Estimates, from a fitted model

Columns: ML-estimated optical refractive index; ML-estimated linear thermal expansion coefficient [10⁻⁶/K]
potassium zirconium iodide (K2ZrI6) = 2.13 35
Li2CoH12W2O14 = 1.75 21
Mg1.25Cd3.75S4Se = 2.25 4.4
Ca2I2O = 1.97 24
Nd5As2ClO10 = 2.00 13
lead zirconium titanium oxide (PbZr0.13Ti0.87O3) = 2.50 6.4
RbBOF2 = 1.40 30
Cd0.98Fe0.01Sn0.97Tm0.036Eu0.004B2O6 = 1.82 6.8
Mn2SeO6 = 1.98 11
K2CuBr4H4S2 = 1.79 29
KP0.03N0.97O3 = 1.48 44
BaBrCl = 1.80 29
potassium cesium aluminum fluoride (KCs2AlF6) = 1.43 29
BaSr6Sc2Se2S8 = 2.34 13
K2P12Pb9O40 = 1.84 15
Rb2SBr4F2 = 1.92 40
Rb2RhH2Ru5N6O2 (space group C2/c) = 2.71 13
KAl(IO3)4 = 1.91 27
KCeSiO4 = 1.72 12
NiAs2(H4O3)6 = 1.52 26
ReH4AsO4 = 1.76 24
niobium indium copper fluoride (Nb4InCu2F27) = 1.51 20
TlMo3Ni3BrO15 = 2.10 12
Ca0.35Sr0.33Ba0.08Fe0.24F2 = 1.46 17